Estimated by a model fitted to DFT

## 4H-SiC, complex of an Ag atom occupying a C site and substitutional Be on the Si sublattice
ML-estimated HSE06 results
remark: shallow levels aren't counted
+3/+2 level relative to the VBM: 0.01 eV

## monoclinic HfO2 (P21/c), one W atom in place of a host Hf atom paired with C at a site normally held by O at nearest-neighbour distance
surrogate HSE06 results
remark: shallow levels aren't counted
transition level above valence band (-1/-2): 4.77 eV